Surrogate-model predictions

ML-estimated HSE06 run on alpha-Al₂O₃ (No. 167), (Fe_Al–P_O) defect complex (remark: shallow levels aren't counted) finished: (+2/+1) defect level above the top of the valence band = 2.23 eV
surrogate HSE06 run on hafnium oxide HfO₂ (No. 29), (Mn_Hf–N_O) defect complex (remark: shallow levels aren't counted) finished: (+1/0) defect level above the top of the valence band = 2.13 eV
ML-estimated HSE06 run on beta-Si₃N₄, (Al_Si–Sr_Si) defect complex (remark: shallow levels aren't counted) finished: acceptor ionization energy (0/-1) = 1.12 eV
ML-predicted HSE06 run on aluminum nitride AlN, (Sc_Al–Zr_Al) defect complex (remark: shallow levels aren't counted) finished: (+1/0) defect level above the top of the valence band = 4.26 eV
estimated HSE06 run on alpha-SnO (P4/nmm), S on O's site next to S on O's site (remark: shallow levels aren't counted) finished: (+1/0) defect level above the top of the valence band = 0.16 eV
ML-HSE06 run on tetragonal rutile SnO₂, (Sc_Sn–Cuᵢ) defect complex (remark: shallow levels aren't counted) finished: (+2/+1) defect level above the top of the valence band = 0.64 eV
ML-HSE06 run on 4H-SiC (P63mc), As on Si's site next to I on C's site (remark: shallow levels aren't counted) finished: (+4/+3) defect level above the top of the valence band = 0.89 eV
ML-HSE06 run on monoclinic ZrO₂ (No. 14), (Ti_Zr–Liᵢ) defect complex (remark: shallow levels aren't counted) finished: (+1/0) defect level above the top of the valence band = 3.38 eV